Machine-learned estimates follow: all values approximate what the named method would give, and none is a calculation or measurement. Some random noise has been added.

The ML-predicted HSE06 value of the binding energy for the Al monovacancy and interstitial Cl in adjacent positions in the zinc-blende AlAs lattice (remark: all defects neutral) is about 3.0 eV.
Applied to substitutional Al sitting between the Au film and the Ge(110) surface (remark: an idealized interface), ML-predicted r2SCAN gives the interfacial dopant segregation energy as -1.5 eV.
ML-predicted r2SCAN minimum segregation energy (interface minus semiconductor interior, at the most favourable site) for Ga (α-gallium) on Si(110) with S at a site normally held by Si at the interface (remark: an idealized interface): about -2.11 eV.
Evaluating the work of adhesion (energy per area to part the interface into relaxed surfaces, leaving the impurity where the energy is lower) for the Pd(001)/delafossite-type PdCoO2(01-12) junction incorporating an amount of S equivalent to 0.44 ML (remark: not checked against measurements) with ML-predicted r2SCAN gives 0.5 J/m².
Here the pair binding energy (neutral charge states, negative if unbound) for interstitial vanadium as a nearest neighbour of one Se atom in place of a host Si atom in SiGe, ordered as zinc blende (the real alloy is random) is given by ML-predicted HSE06 as about 0.50 eV.
In the case of the Ir(001)/β-gallia-type Ga2O3(100) interface with N at a dose of 1.4e14 cm^-2 (remark: not checked against measurements), the interfacial work of separation from ML-predicted r2SCAN is 0.6 J/m2.
For reference, the ML-predicted HSE06 pair binding energy (energy of the isolated neutral defects minus that of the neutral pair) for Br on the Ge sublattice with one Ru atom in place of a host Ge atom as its nearest neighbour in SiGe is about 1.8 eV.
ML-predicted HSE06 total binding energy (fully separated minus clustered, neutral charge states throughout) for a vacancy whose nearest neighbours include one Bi and three Be in Si: about 6.68 eV.
For a film of Pd(111) on MoO2(100) (tugarinovite structure) with F impurities at 1.2e15 cm⁻² at the interface (remark: this method has passed no lab check, and failed one on pairs that react), we find the ML-predicted r2SCAN+rVV10 relaxed interfacial work of separation to be 0.6 J/m².
Result for the Au_In substitutional defect immediately neighbouring Ru on the In sublattice in bixbyite In2O3, ML-predicted HSE06 level, pairing energy (isolated neutral defects minus neutral pair, positive if bound): -0.3 eV.
We consider Y substituting for Be directly beside a single O vacancy in wurtzite BeO, for which the ML-predicted HSE06 neutral binding energy (referenced to the two isolated neutral defects, positive if pairing is favoured) is 1.2 eV.
The ML-predicted HSE06 functional places the defect-pair binding energy for one C atom in place of a host O atom next to the Si-on-O substitution in TiO2 (I41/amd) (remark: all defects neutral) at 1.70 eV.
The value we adopt for the ML-predicted HSE06 stepwise interstitial binding energy of the defect in Ge made by adding the Zr interstitial to a single C3V defect (remark: all defects neutral) is 5.8 eV.
With ML-predicted HSE06, the binding energy for substitutional Y on the Si site and a single O interstitial side by side in SiGe, ordered as zinc blende (the real alloy is random) (remark: all defects neutral) is 1.30 eV.
